Neural-network predictions for known or invented materials:

We ran ML-HSE06+SOC on the AlxGa1−xP (x = 0.9375)/gallium phosphide interface, pseudomorphic on AlAs(001) (remark: this method failed a lab check) and found that its conduction band lineup (second layer measured from the first layer) is 0.29 eV.

We ran ML-HSE06+SOC on the Al0.3125Ga0.6875As0.25Sb0.75/InAs1−xPx (x = 0.1875) interface, pseudomorphic on In0.1875Ga0.8125Sb(110) (remark: this method failed a lab check) and found that its conduction band lineup (second layer measured from the first layer) is -0.77 eV.

When the AlAs1−xSbx (x = 0.375)/InxAl1−xAs (x = 0.3125) interface, pseudomorphic on In0.4375Ga0.5625As(110) is calculated with ML-HSE06+SOC (remark: this method failed a lab check), the conduction band lineup (second layer measured from the first layer) is -0.05 eV.

We ran ML-HSE06+SOC on the Si0.625Ge0.34375Sn0.03125/In0.5Al0.25Ga0.25As0.25P0.75 interface, pseudomorphic on GaAs0.5625P0.4375(001) (remark: this method failed a lab check) and found that its conduction band lineup (second layer measured from the first layer) is 0.36 eV.